Surrogate-model predictions

estimated r2SCAN+rVV10 predicts that Fm-3m YH2(111) on Cmcm ZrGe2(010) has a work of separation of 2.38 J/m².
estimated r2SCAN+rVV10 predicts that cubic PaIr3(100) on an orthorhombic YGe(001) substrate has a work of separation of 3.92 J/m².
estimated r2SCAN+rVV10 gives P42/mnm IrO2(100) on I4/mmm TaNi2(110) a work of separation of 4.4 J/m².
estimated r2SCAN+rVV10 predicts that Fm-3m Rh(100) on P63/mmc MnAs(10-10) has a work of separation of 3.32 J/m².
estimated r2SCAN+rVV10 gives tetragonal AcOCl(001) on a rhombohedral LaAlO3(01-12) substrate a work of separation of 0.51 J/m².
estimated r2SCAN+rVV10 predicts that trigonal V6C5(0001) on a cubic PrB6(111) substrate has a work of separation of 3.27 J/m².
estimated r2SCAN+rVV10 gives Pm-3m ThRh3(100) on P63/mmc Tc(0001) a work of separation of 4.76 J/m².
estimated r2SCAN+rVV10 predicts that Fm-3m NaF(100) on R-3m BaGeF6(10-10) has a work of separation of 0.31 J/m².